Surrogate-model predictions for possibly hypothetical materials:

According to ML-r²SCAN, Ca<sub>9</sub>Si<sub>3</sub>P<sub>4</sub>O<sub>13</sub> (Imma) (temperature: 300) has a mean lattice thermal conductivity with one isotope of each element at 300 K by the Boltzmann equation in r2SCAN of 2.37 W/(m K).

According to ML-r2SCAN+rVV10, ordered MgTe<sub>0.5</sub>Se<sub>0.5</sub> (P4/mmm) (300 K) has an isotopically pure lattice thermal conductivity of 4.5 W/(m K).